Calculated results with some random noise added

Q: What does approximate HSE give for Sn on Ga's site next to a vacancy of As in zinc-blende GaAs (F-43m) (remark: Sn_Ga–v_As can rearrange into a lower defect)?
A: The transition level above valence band (+2/0) is 0.99 eV.

Q: What does approximate HSE give for a H–N defect pair (H$_{i}$–N$_{i}$) in w-aluminum nitride?
A: The transition level above valence band (+2/+1) is 0.34 eV.

Q: What does approximate HSE give for a N interstitial in wurtzite gallium nitride (P6$_3$mc)?
A: The transition level above valence band (0/-1) is 2.43 eV.

Q: What does approximate HSE give for a Nb–vacancy defect pair (Nb$_{Hf}$–v$_{O}$) in monoclinic hafnium oxide?
A: The transition level above valence band (-2/-3) is 5.5 eV.

Task: estimate the approximate HSE result for an O–O defect pair (O$_{i}$–O$_{i}$) in monoclinic zirconia (P2$_1$/c) (remark: O_i–O_i(0) is lower with its parts further apart).
Answer: transition level above valence band (0/-2) 1.82 eV

Task: estimate the approximate HSE result for F on O's site next to Hf on Ge's site in alpha-quartz GeO2 (P3121) (remark: F_O–Hf_Ge(-1) has rearranged away from the named sites).
Answer: transition level above valence band (+1/-1) 4.02 eV